Formula	Theory	Mass density [g cm⁻³]
amorphous Ge28As16Se56	an ML model of a learned potential	4.25